Estimates for ideal, clean interfaces

According to estimated r2SCAN+rVV10, Fd-3m Bi2Ir2O7(111) on P-3m1 Ho2O2Se(0001) (remark: this method failed a lab check: work of separation) has an ideal work of separation (W_sep) of 2.12 J m⁻².
According to estimated r2SCAN+rVV10, a film of Cu2GeTe3 (121) on Bi2O2Te (112) (remark: this method failed a lab check: work of separation) has an ideal work of separation (W_sep) of 0.59 J m⁻².
At the estimated r2SCAN+rVV10 level, a film of Bi2Ru2O7 (111) on CdF2 (111) (remark: this method failed a lab check: work of separation) shows an ideal work of separation (W_sep) of 1.38 J m⁻².
At the estimated r2SCAN+rVV10 level, a film of YGe (111) on Y2C (0001) shows an ideal work of separation (W_sep) of 1.97 J m⁻².
At the estimated r2SCAN+rVV10 level, Na (110) on top of wolframite-structured MgWO4 (−111) (remark: this method failed a lab check: a work of adhesion's change between two substrates) shows a separation work of 0.8 J m⁻².
At the estimated r2SCAN+rVV10 level, Pm-3m Sc3InN(110) on I4/mmm TiH2(112) shows an ideal work of separation (W_sep) of 2.32 J m⁻².
At the estimated r2SCAN+rVV10 level, a film of SrHg (100) on cubic CdS (110) (remark: this method failed a lab check: work of separation) shows an ideal work of separation (W_sep) of 1.91 J m⁻².
According to estimated r2SCAN+rVV10, a film of LaPt2 (110) on YScO3 (001) (remark: this method failed a lab check: work of separation) has an ideal work of separation (W_sep) of 1.88 J m⁻².
At the estimated r2SCAN+rVV10 level, Ia-3 Y2O3(110) on Pca21 ZrO2(110) shows an ideal work of separation (W_sep) of 3.18 J m⁻².
At the estimated r2SCAN+rVV10 level, Ir (001) on top of tugarinovite-structured WO2 (111) (remark: this method has passed no lab check, and failed one on pairs that react) shows a separation work of 2.45 J m⁻².
At the estimated r2SCAN+rVV10 level, a film of ZrNi3 (10-11) on Na2HgO2 (110) (remark: this method failed a lab check: work of separation) shows an ideal work of separation (W_sep) of 2.91 J m⁻².
According to estimated r2SCAN+rVV10, a film of WN (0001) on CuSe2 (010) has an ideal work of separation (W_sep) of 3 J m⁻².
According to estimated r2SCAN+rVV10, a film of Al (111) on WC (11-20) has an ideal work of separation (W_sep) of 3.95 J m⁻².
At the estimated r2SCAN+rVV10 level, a film of Ni3N (0001) on LaH2 (111) shows an ideal work of separation (W_sep) of 2.87 J m⁻².
At the estimated r2SCAN+rVV10 level, a film of Si3Ge (210) [diamond structure (310)] on SiSe2 (110) shows an ideal work of separation (W_sep) of 0.32 J m⁻².
At the estimated r2SCAN+rVV10 level, Tl (0001) on top of rock salt-structured LiCl (001) (remark: this method failed a lab check: a work of adhesion's change between two substrates) shows a separation work of 0.31 J m⁻².
According to estimated r2SCAN+rVV10, a film of Pt (100) on cubic GeTe (110) (remark: this method failed a lab check: work of separation) has an ideal work of separation (W_sep) of 2.71 J m⁻².
According to estimated r2SCAN+rVV10, a film of Au (111) on Ti3InN (111) has an ideal work of separation (W_sep) of 3.6 J m⁻².
According to estimated r2SCAN+rVV10, a film of NdSe (100) on Pd (111) has an ideal work of separation (W_sep) of 2.86 J m⁻².
According to estimated r2SCAN+rVV10, Fd-3m YIr2(110) on Cmcm YSi(010) has an ideal work of separation (W_sep) of 3.68 J m⁻².
According to estimated r2SCAN+rVV10, a film of SrAg5 (11-21) on InNbO4 (010) (remark: this method failed a lab check: work of separation) has an ideal work of separation (W_sep) of 1.33 J m⁻².
According to estimated r2SCAN+rVV10, Re (0001) on top of C-terminated antiperovskite-structured Ti3AlC (001) (remark: this method has passed no lab check, and failed one on pairs that react) has a separation work of 4.52 J m⁻².
At the estimated r2SCAN+rVV10 level, a film of ε-GaSe (0001) on Tb2O2Te (101) shows an ideal work of separation (W_sep) of 0.42 J m⁻².
At the estimated r2SCAN+rVV10 level, a film of NbRh3 (111) on RbHoSe2 (10-14) (remark: this method failed a lab check: work of separation) shows an ideal work of separation (W_sep) of 1.5 J m⁻².